Estimated by a model fitted to DFT

Task: estimate the surrogate r2SCAN+rVV10 result for CaSnO3(001) with a Sc(0001) overlayer (remark: this method failed a lab check: a work of adhesion's change between two substrates).
Answer: work of separation 5.09 J/m²

Task: estimate the surrogate r2SCAN+rVV10 result for HfSi(001) on AlF3(11-20) (remark: this method failed a lab check: work of separation).
Answer: work of separation 0.74 J/m²